Properties predicted by machine learning for known or invented materials

[ML-r2SCAN meta-GGA] orthorhombic La2PdGa (space group Imma): interband ε2 at 3 eV = 9.8
[ML-r2SCAN meta-GGA] Sc4NiRu2In (space group R-3m): interband ε2 at 3 eV = 14.0
[ML-r2SCAN meta-GGA] monoclinic Ca2PtAu2 (space group C2/m): interband ε2 at 3 eV = 9.4
[ML-r2SCAN meta-GGA] triclinic ScNb2Al2 (space group P1): interband ε2 at 3 eV = 16.1
[ML-r2SCAN meta-GGA] orthorhombic ordered Ta1.5Nb1.5TiC2 (space group Cmcm): interband ε2 at 3 eV = 16.2
[ML-r2SCAN meta-GGA] cubic Hf9Ti10Ga3Fe14 (space group Pm-3n): interband ε2 at 3 eV = 20.6
[ML-r2SCAN meta-GGA] tetragonal V2Ir4ZnNi3 (space group P-4m2): interband ε2 at 3 eV = 25.1
[ML-r2SCAN meta-GGA] orthorhombic Sc4Ni2Sn5 (space group Ibam): interband ε2 at 3 eV = 15.2